These calculated values have been blurred a little, so none is exact

Within approximate HSE06 hybrid DFT, the Oᵢ–Cl(O) complex in corundum (alumina) is found to have a binding energy of the complex for Fermi energy at mid-gap (> 0 is attractive) of 0.72 eV.